Estimated by a model fitted to DFT

When a complex of substitutional Re on the Al site and substitutional Na on the Al site (Re_{Al}–Na_{Al}) in α-Al2O3 is calculated with ML-predicted DFT-HSE06, the binding energy (positive if they attract) (Na_Al(0) + Re_Al(+3) → Na_Al–Re_Al(+3)) is 1.55 eV.
When La on Hf's site next to Sc on Hf's site in HfSiO4 [I41/amd] is calculated with ML-estimated DFT-HSE06, the binding energy (positive if they attract) (La_Hf(-1) + Sc_Hf(-1) → La_Hf–Sc_Hf(-2)) is -0.28 eV.
When a complex of interstitial Ni and interstitial N (Ni_{i}–N_{i}) in monoclinic HfO2 is calculated with estimated DFT-HSE06, the binding energy (positive if they attract) (N_i(+2) + Ni_i(+2) → N_i–Ni_i(+4)) is -0.64 eV.
We ran estimated DFT-HSE06 on a complex of interstitial Cl and substitutional Al (Cl_{i}–Al_{Si}) in diamond cubic Si [Fd-3m, No. 227] and found that its binding energy (positive if they attract) (Fermi level at the conduction band's bottom) is 0.93 eV.
We ran surrogate DFT-HSE06 on Be on Si's site next to interstitial Mn in 4H-SiC [P63mc] and found that its binding energy (positive if they attract) (Be_Si(-2) + Mn_i(+1) → Be_Si–Mn_i(-1)) is 2.4 eV.
When Y on Ga's site next to interstitial Co in wurtzite GaN [P63mc] is calculated with surrogate DFT-HSE06, the binding energy (positive if they attract) (Y_Ga(0) + Co_i(+3) → Y_Ga–Co_i(+3)) is 0.22 eV.
We ran ML-estimated DFT-HSE06 on a complex of antisite Zn on the Ga sublattice and substitutional As on the O site (Zn_{Ga}–As_{O}) in InGaZnO4 (indium gallium zinc oxide) [P2/m, No. 10] (alloy in an ordered configuration) and found that its binding energy (positive if they attract) (As_O(+3) + Zn_Ga(-1) → As_O–Zn_Ga(+2)) is 2.15 eV.
When a complex of an Al interstitial and substitutional Ge on the Al site (Al_{i}–Ge_{Al}) in wurtzite AlN is calculated with ML-DFT-HSE06, the binding energy (positive if they attract) (Fermi level at mid-gap) is -0.66 eV.
We ran ML-estimated DFT-HSE06 on a complex of substitutional W on the La site and substitutional Sr on the La site (W_{La}–Sr_{La}) in A-type La2O3 and found that its binding energy (positive if they attract) (Sr_La(-1) + W_La(+3) → Sr_La–W_La(+2)) is 0.58 eV.
We ran surrogate DFT-HSE06 on a complex of substitutional Sr on the Zr site and substitutional C on the O site (Sr_{Zr}–C_{O}) in HfZrO4 (hafnium zirconium oxide) [Pc, No. 7] (alloy in an ordered configuration) and found that its binding energy (positive if they attract) (between neutral defects) is 5.01 eV.
We ran estimated DFT-HSE06 on a complex of interstitial Cl and a vacancy on the S sublattice (Cl_{i}–V_{S}) in tungstenite (WS2) [P63/mmc, No. 194] and found that its binding energy (positive if they attract) (between neutral defects) is 1.89 eV.
When a complex of interstitial N and substitutional In (N_{i}–In_{Ge}) in Ge-I is calculated with ML-predicted DFT-HSE06, the binding energy (positive if they attract) (In_Ge(-1) + N_i(0) → In_Ge–N_i(-1)) is 0.36 eV.
When a complex of interstitial C and substitutional In on the Ga site (C_{i}–In_{Ga}) in beta-Ga2O3 [C2/m, No. 12] is calculated with ML-predicted DFT-HSE06, the binding energy (positive if they attract) (between neutral defects) is 0.12 eV.
We ran ML-predicted DFT-HSE06 on a complex of substitutional Y on the Zr site and substitutional Ba on the Zr site (Y_{Zr}–Ba_{Zr}) in m-ZrO2 and found that its binding energy (positive if they attract) (Ba_Zr(+2) + Y_Zr(0) → Ba_Zr–Y_Zr(+2)) is 0.42 eV.
We ran ML-predicted DFT-HSE06 on F on O's site next to interstitial K in α-quartz SiO2 [P3221] and found that its binding energy (positive if they attract) (F_O(+1) + K_i(+1) → F_O–K_i(+2)) is -0.86 eV.
When a complex of substitutional Sn on the In site and substitutional S on the O site (Sn_{In}–S_{O}) in bixbyite In2O3 [Ia-3, No. 206] is calculated with ML-DFT-HSE06, the binding energy (positive if they attract) (S_O(+4) + Sn_In(+1) → S_O–Sn_In(+5)) is -1.43 eV.
We ran estimated DFT-HSE06 on a complex of substitutional Sn on the Cu site and substitutional As on the O site (Sn_{Cu}–As_{O}) in Cu2O (copper oxide) [Pn-3m, No. 224] and found that its binding energy (positive if they attract) (Fermi level at the conduction band's bottom) is 0.32 eV.
When a complex of antisite O on the Ge sublattice and substitutional K on the Ge site (O_{Ge}–K_{Ge}) in α-quartz GeO2 [P3121, No. 152] is calculated with ML-predicted DFT-HSE06, the binding energy (positive if they attract) (K_Ge(-3) + O_Ge(0) → K_Ge–O_Ge(-3)) is 2.09 eV.